Na6Sn2PdF15 (P-1, no. 2) by ML-r2SCAN+rVV10 -> shear modulus μ 18 GPa
crystalline Pb3Zr in contact with a-Al2O3, with 4.5 O/nm² at the interface by ML-r²SCAN (remark: a learned potential made the glass) -> unrelaxed work of adhesion 2.6 J m⁻²
Mg3Sb2As4 (P321, no. 150) by ML-GGA-PBEsol -> ρ(300 K) 81 μΩ·cm
Sr in Cu at 450 K by ML-r²SCAN -> grain-boundary segregation free energy ΔG_seg -2.0 eV
AgCuZnSnSe4 (I-4), Sr on Ag's site by ML-r2SCAN+rVV10 with HSE06 band edges (remark: further charges may be stable) -> (+/0) CTL above the VBM 0.7 eV
a-AlYSiON (31.2 at.% Al, 7.3 at.% Y, 4.3 at.% Si, 38.9 at.% O and 18.3 at.% N) by ML-r2SCAN+rVV10 (remark: a learned potential made the glass) -> formation energy per atom -2.7 eV/atom
NbIn2 (Fddd), Nb and In on each other's sites, charge: 0 by ML-r²SCAN -> antisite pair formation energy (nearby sites) 1.9 eV
Ag2AuGeSe4 (I-4) by ML-GGA-PBEsol -> ρ(300 K) 115 μΩ·cm
Zr3Cr on amorphous ZrO2 by ML-r²SCAN (remark: a learned potential made the glass; this method failed a lab check) -> effective metal work function 3.7 eV
a-Se-Ge-S (19 at.% Ge and 6 at.% S, balance Se) by ML-r2SCAN+rVV10 (remark: a learned potential made the glass) -> tensile modulus 12 GPa
crystalline Mo3AlN4 in contact with a-ZrO2 by ML-r²SCAN (remark: a learned potential made the glass) -> unrelaxed work of adhesion 2.5 J m⁻²
La6Mg2CO (Fm-3m, no. 225) by ML-r²SCAN -> ρ(300 K) 68 μΩ·cm